| crystal | method | remark | metal gate effective work function [eV] |
|---|---|---|---|
| film of Mo₃Tl on a-HfO₂ | ML-DFT (r2SCAN) | a learned potential made the glass; this method failed a lab check | 4.0 |
| crystalline Nb3TiN4 on amorphous Al2O3 with 2 O/nm² between them | ML-DFT (r2SCAN) | a learned potential made the glass; this method failed a lab check | 4.6 |